Estimated by a model fitted to DFT

estimated HSE06 gives the H interstitial and substitutional Si on the O site side by side in bixbyite In2O3 a Fermi-level-dependent binding energy at the host's own trapped hole's level of -1.51 eV.
ML-estimated HSE06 predicts that a single In atom replacing Mo and a single Na interstitial side by side in molybdenite (MoS2) (space group P63/mmc) has an energy lowering upon pairing, In_Mo(-2) + Na_i(+1) → In_Mo–Na_i(-1) of 0.82 eV.
ML-HSE06 predicts that Sb occupying one Ge site and Ru substituting for Ge on neighbouring sites in germanium has an energy lowering upon pairing, Ru_Ge(+1) + Sb_Ge(+1) → Ru_Ge–Sb_Ge(+2) of -0.09 eV.
ML-predicted HSE06 predicts that As in place of one Ga atom next to a Ta_In substitution in CuAu-I ordered InGaAs2 (space group P-4m2) (an ordered alloy) has a binding energy (positive if they attract) (As_Ga(+1) + Ta_In(+1) → As_Ga–Ta_In(+2)) of 0.19 eV.
ML-estimated HSE06 predicts that Zr on C's site next to interstitial O in C (space group Fd-3m) has a complex binding energy, Zr_C(0) + O_i(-2) → Zr_C–O_i(-2) of 2.25 eV.
ML-HSE06 predicts that Li occupying one Hf site immediately neighbouring the S-on-O substitution in HfZrO4 (space group Pc) (an ordered alloy) has a binding energy in the neutral charge state of 4.42 eV.
ML-estimated HSE06 gives iron at an aluminum site next to an Y_Al substitution in alpha-Al2O3 a charge-conserving binding energy for Fe_Al(-1) + Y_Al(0) → Fe_Al–Y_Al(-1) of 0.23 eV.
estimated HSE06 gives a nearest-neighbor pair of Se in place of one Si atom and B in place of one C atom in 3C-SiC (space group F-43m) a binding energy (positive if they attract) (between neutral defects) of 3.19 eV.
ML-estimated HSE06 predicts that a complex of a Mn_Zr substitution and a Zr vacancy in monoclinic ZrO2 has a binding energy of the complex formed via Mn_Zr(-1) + v_Zr(-1) → Mn_Zr–v_Zr(-2) of 0.67 eV.
surrogate HSE06 predicts that the nearest-neighbour pair of the C-on-N substitution and a single Ta atom replacing B in h-BN has a binding energy for C_N(-1) + Ta_B(0) → C_N–Ta_B(-1) of 0.73 eV.
estimated HSE06 gives the Lu_Sc-O_i pair in cubic Sc2O3 (space group Ia-3) a defect-pair binding energy for Lu_Sc(0) + O_i(+1) → Lu_Sc–O_i(+1) of 0.12 eV.
ML-predicted HSE06 predicts that the Cl_N-Na_Al pair in wurtzite AlN has a binding energy of the complex formed via Cl_N(+2) + Na_Al(-1) → Cl_N–Na_Al(+1) of 2.01 eV.
estimated HSE06 predicts that a complex of one W atom in place of a host Ga atom and Sr occupying one Ga site at nearest-neighbour separation in InGaZnO4 (space group P2/m) (an ordered alloy) has a binding energy at E_F = the conduction band's bottom of 0.37 eV.
ML-predicted HSE06 predicts that a complex of gallium on the zinc site and interstitial fluorine in wurtzite ZnO (space group P63mc) has a neutral complex dissociation energy of 2.57 eV.
ML-estimated HSE06 gives B on the Si site next to Na in place of one Si atom in β-Si3N4 a E_B (neutral) of 1.48 eV.
surrogate HSE06 predicts that interstitial Co next to interstitial Li in silicon has a binding energy when E_F lies at the conduction band's bottom of 0.27 eV.